Crystal, Theory, Result
P-4m2 InGaAs2(100) [zincblende (110)]/Pm-3m SrTiO3(100) heterointerface, ML-r2SCAN+rVV10 with HSE06 band edges, valence band offset of InGaAs2 with respect to SrTiO3 2.61 eV
Pm-3m TlBr(100)/I4/mmm XeF2(101) heterointerface, ML-r2SCAN+rVV10 with HSE06 band edges, valence band offset of TlBr with respect to XeF2 3.04 eV
P61 In2Se3(10-10)/C2/m As2Te3(001) heterointerface, ML-r2SCAN+rVV10 with HSE06 band edges, valence band offset of In2Se3 with respect to As2Te3 -0.88 eV
Pnma Sb2Se3(100)/I-42d CuAlSe2(110) heterointerface, ML-r2SCAN+rVV10 with HSE06 band edges, valence band offset of Sb2Se3 with respect to CuAlSe2 -0.42 eV
P-421m BaSe3(100) on P63/mmc BN(0001), ML-r2SCAN+rVV10 with HSE06 band edges, valence band offset of BaSe3 with respect to BN 0.88 eV
Fm-3m LiF(100)/Fm-3m HfO2(111) heterointerface, ML-r2SCAN+rVV10 with HSE06 band edges, valence band offset of LiF with respect to HfO2 -2.71 eV
C2/m Ca3V2O8(100) on P-31m SrSb2O6(10-11), ML-r2SCAN+rVV10 with HSE06 band edges, valence band offset of Ca3V2O8 with respect to SrSb2O6 0.61 eV
P4/nmm LaOF(100)/P63/mmc WSe2(0001) heterointerface, ML-r2SCAN+rVV10 with HSE06 band edges, valence band offset of LaOF with respect to WSe2 -0.93 eV